Estimates, from a fitted model

Columns: ML-estimated lattice thermal conductivity [W/(m K)]; ML-estimated average atomic volume [Å³]
InSiSe₃, 2.0, 25.1
DyS₀.₇₄Bi₁.₆₆Ga₀.₁, 1.2, 27.0
WSnCo, 4.4, 16.22
LuNb0.3SnN0.7, 5.4, 18.77
IrLuSb, 3.7, 20.5
Sn₈HfFe₄, 2.3, 18.71
Pr0.72Ce0.18Fe4Sb12, 1.2, 22.4
MnEuSb₂, 1.9, 27.2
Si₂Ag₅Hg₂AuS₁₀, 0.27, 21.7
BeTiNi₂Sb₂, 5.6, 16.03
Ga5P2.5As0.5Se2S, 7.8, 21.8
Te₀.₂₅Ge₀.₉₉₆₆S₀.₇₅, 1.2, 23.0
CeBa₂S₄ (Pnma), 1.3, 28.4
Ba0.92Fe4Sb11.9196Si0.1204, 1.8, 22.9
TlCo2P2, 6.8, 16.75
NiNa₂GeS₄, 1.7, 21.2
CuIn₀.₁₉Al₀.₈₁Te₂, 4.2, 27.5
LuCo₀.₂₆Ni₀.₇₄Sb, 3.9, 20.0
NbSnNi, 4.9, 17.20
CoSn₀.₈₉Ge₀.₁₁ (P2₁3), 2.6, 15.74
AlCa₃Sb₃, 1.4, 29.6
BaNiGe3, 3.6, 20.3
SmTe₇Bi₃Ge, 0.51, 32.0
SnAg₃Sb₇, 0.78, 26.7